a-Ni$_{39}$H$_{61}$ (ρ = 1.830 g/cm³)
functional: ML-r2SCAN+rVV10
remark: a learned potential made the glass
Young's modulus: 89 GPa

a-Ga$_5$Ge$_{33}$Se$_{62}$
functional: ML-r2SCAN+D3
remark: a learned potential made the glass
formation energy: -0.23 eV/atom

amorphous In65Ge35 oxide
functional: ML-r2SCAN+rVV10
remark: a learned potential made the glass
Young's modulus: 97 GPa

C5H10N2O2 (C2)
functional: ML-r2SCAN+rVV10
shear modulus: 7.8 GPa

Tb$_2$GeB$_2$O$_8$ (Pbcn)
functional: ML-HSE06 hybrid DFT
remark: 4f levels left out
estimated band gap: 6.67 eV

CrSnSb (111) surface (F-43m)
functional: ML-RPBE
adsorption energy of C by RPBE: 3.43 eV

Sc$_2$Cr$_4$In$_3$C$_3$ (C2/c)
functional: ML-r2SCAN meta-GGA
shear modulus: 85 GPa

Y$_2$OCl$_2$ (C2/m)
functional: ML-r2SCAN meta-GGA
shear modulus: 19.0 GPa